The numbers that follow are not calculations or measurements: all are machine-learned estimates of what the specified method would give. Some random noise has been added.

The estimated r2SCAN prediction for the relaxed film-substrate work of separation of NiAl (110) in contact with TiC (110) (rock salt type) across an interface containing P at a dose of 8.8e14 cm^-2 (remark: not checked against measurements) is about 1.34 J/m^2.
With exchange and correlation described by estimated HSE06, the binding energy (positive if they attract) (between neutral defects) for Cu at an interstitial site paired with F on the As site (Cu_i–F_As) in cubic boron arsenide is about 2.2 eV.
Estimated HSE06 | a pair made of substitutional Sb on the Al site and substitutional Mn on the La site in rhombohedral perovskite lanthanum aluminium oxide | binding energy (> 0 is attractive) for neutral defects | about 1.5 eV
Within estimated r2SCAN, the dopant segregation energy (best interface site relative to the semiconductor interior, negative if the interface is preferred) for a single Pd interstitial at the plane of contact between a-Si0.9Ge0.1O2 and Si (001) (remark: an idealized interface; a learned potential made the glass) comes to -1.1 eV.
For a cluster of one Ge and three Zn substituted next to a vacancy in elemental silicon, the cluster binding energy (isolated neutral vacancy and dopants minus the neutral cluster) at the estimated HSE06 level of theory is 5.9 eV.
Evaluating the solute segregation energy (energy with the dopant at its preferred interface site less that with it in the semiconductor) for an interstitial Ru atom at the buried interface of a-Al0.6Nd0.4O1.5-covered Si (001) (remark: an idealized interface; a learned potential made the glass) with estimated r2SCAN gives -0.4 eV.
Estimated HSE06 binding energy (positive if they attract) (between neutral defects) for a copper–boron defect pair (Cu_Si–B_i) in zincblende SiGe (F-43m, #216, an ordered alloy): 2.0 eV.
System: the defect in diamond-cubic germanium made by adding an extra Pd atom between lattice sites to the In4V cluster; functional: estimated HSE06; interstitial trapping energy (energy before capture minus energy after, neutral charge states throughout): 1.41 eV.
The table lists the estimated r2SCAN+rVV10 work of separation after relaxation for Sn (100) deposited over 7.3 atoms/nm² of S on MoO2 (100) (tugarinovite type) (remark: this method has passed no lab check, and failed one on pairs that react) as 1.35 J/m^2.
Q: What is the estimated r2SCAN+rVV10 relaxed work of separation (cost per unit area of detaching the film, with the impurity on the more favourable face) for In (101) deposited over 4.4 atoms/nm² of P on YAlO3 (100) (orthorhombic perovskite type) (remark: this method failed a lab check: a work of adhesion's change between two substrates)? A: 1.2 J/m^2.
